Properties predicted by machine learning for known or invented materials (not simulated directly):

We ran ML-DFT (r2SCAN) on LaPdGe₂ [Cmcm] and found that its resistivity at 300 K is 29 μΩ cm.
We ran ML-DFT (r2SCAN) on La5Sb2Te2 [Cmce] and found that its resistivity at 300 K is 160 μΩ cm.
We ran ML-DFT (r2SCAN) on AlIr₂V₂ [Fddd] and found that its resistivity at 300 K is 54 μΩ cm.
We ran ML-DFT (r2SCAN) on PrPdSb [P2/m] and found that its resistivity at 300 K is 62 μΩ cm.
We ran ML-DFT (PBEsol) on Ba₄Sr₆Ge₂₅Au₁₅ [P3̄m1] and found that its resistivity at 300 K is 78 μΩ cm.
We ran ML-DFT (r2SCAN) on La₄CoIn₁₂ [Pbcm] and found that its resistivity at 300 K is 51 μΩ cm.
We ran ML-DFT (PBEsol) on AuGaTe₃ [P1̄] and found that its resistivity at 300 K is 93 μΩ cm.
We ran ML-DFT (r2SCAN) on SrCa4CuO4 [P4/mmm] and found that its resistivity at 300 K is 29 μΩ cm.
When Y₂Hf₂Ni₃Pt [F4̄3m] is calculated with ML-DFT (PBEsol), the resistivity at 300 K is 45 μΩ cm.
When TbPtSn [P6̄2m] is calculated with ML-DFT (r2SCAN), the resistivity at 300 K is 32 μΩ cm.
We ran ML-DFT (r2SCAN) on Gd₄C₂Cl₅ [Immm] and found that its resistivity at 300 K is 146 μΩ cm.
We ran ML-DFT (r2SCAN) on Hf5Ti5Nb3V3 [R-3m] and found that its resistivity at 300 K is 179 μΩ cm.